{"formula": "yttrium ruthenium silicide Y3Ru2Si4", "sg": "C2/m, monoclinic", "xc": "ML-DFT (r2SCAN)", "intraband plasma frequency [eV]": 2.82}
{"formula": "Sr-Au-Al compound Sr3Au2Al9", "sg": "Immm, orthorhombic", "xc": "ML-DFT (r2SCAN)", "intraband plasma frequency [eV]": 3.68}
{"formula": "YMg2Mn9", "sg": "R-3m", "xc": "ML-DFT (r2SCAN)", "intraband plasma frequency [eV]": 1.59}
{"formula": "Ti3Cd3Ni5Mo2O5", "sg": "Amm2", "xc": "ML-DFT (r2SCAN)", "intraband plasma frequency [eV]": 2.40}
{"formula": "Y-Pd-Al compound Y5Pd2Al4", "sg": "C2221, orthorhombic", "xc": "ML-DFT (r2SCAN)", "intraband plasma frequency [eV]": 2.62}
{"formula": "terbium iron phosphide Tb2Fe12P7", "sg": "Pm, monoclinic", "xc": "ML-DFT (r2SCAN)", "intraband plasma frequency [eV]": 1.20}
{"formula": "silver bismuth sulfide Ag5BiS5", "sg": "C2/m, monoclinic", "xc": "ML-DFT (r2SCAN)", "intraband plasma frequency [eV]": 3.18}
{"formula": "dititanium carbide (Ti2C)", "sg": "I41/amd, tetragonal", "xc": "ML-DFT (r2SCAN)", "intraband plasma frequency [eV]": 2.76}
{"formula": "Sc5SbS4", "sg": "I4/m, tetragonal", "xc": "ML-DFT (r2SCAN)", "intraband plasma frequency [eV]": 4.49}
{"formula": "yttrium aluminum carbide Y3AlC", "sg": "R-3m, rhombohedral", "xc": "ML-DFT (r2SCAN)", "intraband plasma frequency [eV]": 1.02}
{"formula": "NiRaSe2", "sg": "R-3m", "xc": "ML-DFT (r2SCAN)", "intraband plasma frequency [eV]": 1.25}
{"formula": "gold iridium telluride AuIr2Te4", "sg": "Fd-3m, cubic", "xc": "ML-r²SCAN+rVV10", "intraband plasma frequency [eV]": 2.52}
{"formula": "Ca7Y21ErZn28Cd4", "sg": "P4/mmm, tetragonal", "xc": "ML-DFT (r2SCAN)", "intraband plasma frequency [eV]": 3.15}
{"formula": "EuTi2Pt2", "sg": "I4/mmm", "xc": "ML-DFT (r2SCAN)", "intraband plasma frequency [eV]": 3.27}
{"formula": "calcium yttrium ruthenium silicide CaYRu2Si2", "sg": "P4mm, tetragonal", "xc": "ML-DFT (r2SCAN)", "intraband plasma frequency [eV]": 3.00}
{"formula": "Bi3TeS2", "sg": "P-3m1, trigonal", "xc": "ML-r²SCAN+rVV10", "intraband plasma frequency [eV]": 0.39}
{"formula": "Y4Zr7Ga31Mo7Pt", "sg": "C2/m, monoclinic", "xc": "ML-DFT (r2SCAN)", "intraband plasma frequency [eV]": 2.17}
{"formula": "dicopper selenide (Cu2Se)", "sg": "P4/nmm, tetragonal", "xc": "ML-r²SCAN, from the Fermi surface", "average unscreened plasma frequency [eV]": 2.60}
{"formula": "Nb-Ru-Pt compound Nb2RuPt6", "sg": "P6222, hexagonal", "xc": "ML-DFT (r2SCAN)", "intraband plasma frequency [eV]": 2.85}
{"formula": "Pd3PtSi4", "sg": "Pm", "xc": "ML-DFT (r2SCAN)", "intraband plasma frequency [eV]": 4.99}
{"formula": "zirconium scandium vanadium carbide Zr2ScV6C8", "sg": "C2, monoclinic", "xc": "ML-DFT (r2SCAN)", "intraband plasma frequency [eV]": 2.51}
{"formula": "Ba-Ir-Pd compound Ba6IrPd", "sg": "C2/m, monoclinic", "xc": "ML-r²SCAN+rVV10", "intraband plasma frequency [eV]": 2.11}
{"formula": "palladium gallium phosphide Pd8Ga2P", "sg": "C2/m, monoclinic", "xc": "ML-DFT (r2SCAN)", "intraband plasma frequency [eV]": 4.47}
{"formula": "Mn2Pd9Co", "sg": "P4/mmm", "xc": "ML-DFT (r2SCAN)", "intraband plasma frequency [eV]": 4.94}
{"formula": "Ga6Cu2NiIr2Pd", "sg": "P-3m1, trigonal", "xc": "ML-DFT (r2SCAN)", "intraband plasma frequency [eV]": 5.53}
{"formula": "titanium nickel silicide TiNiSi", "sg": "Pnma, orthorhombic", "xc": "ML-DFT (r2SCAN)", "intraband plasma frequency [eV]": 1.01}
{"formula": "FeNi2Hg3BiSe7", "sg": "Pc", "xc": "ML-DFT (r2SCAN)", "intraband plasma frequency [eV]": 0.79}
{"formula": "silver titanium oxide AgTiO2", "sg": "C2/m, monoclinic", "xc": "ML-r²SCAN+U", "intraband plasma frequency [eV]": 3.28}
{"formula": "titanium nickel silicide Ti4Ni3Si", "sg": "R-3m, rhombohedral", "xc": "ML-r²SCAN, from the Fermi surface", "average unscreened plasma frequency [eV]": 2.45}
{"formula": "Ag9Au2Sn", "sg": "P4/mmm", "xc": "ML-DFT (r2SCAN)", "intraband plasma frequency [eV]": 6.84}
{"formula": "Ti3ScAl8", "sg": "R3m", "xc": "ML-DFT (r2SCAN)", "intraband plasma frequency [eV]": 2.46}
{"formula": "titanium niobium nitride TiNbN2", "sg": "Cmmm, orthorhombic", "xc": "ML-DFT (r2SCAN)", "intraband plasma frequency [eV]": 7.62}